ML-r²SCAN with HSE06's shift predicts that amorphous Ge18Sn20As10Te52 (remark: a learned potential made the glass; this method failed a lab check) has a predicted Tauc gap of 0.4 eV.
ML-r²SCAN with HSE06's shift gives amorphous Mo65Bi35 oxynitride with 17% N (remark: a learned potential made the glass; this method failed a lab check) a predicted Tauc gap of 3.3 eV.
ML-r²SCAN with HSE06's shift predicts that amorphous Sb52Se21Ge27 (remark: a learned potential made the glass; this method failed a lab check) has a predicted Tauc gap of 0.3 eV.
ML-r²SCAN with HSE06's shift predicts that a-(Ti0.69Zr0.31)O2 (remark: a learned potential made the glass; this method failed a lab check) has a predicted Tauc gap of 4.1 eV.